Estimated by a model fitted to DFT

hexagonal zirconium diboride (10-11) on tetragonal hafnium dihydride (101)
functional: surrogate r²SCAN+rVV10
interface separation energy: 3.15 J/m2

orthorhombic Ba2ZnAs2(010) on cubic ruthenium monosilicide (100)
functional: surrogate r²SCAN+rVV10
interface separation energy: 1.89 J/m2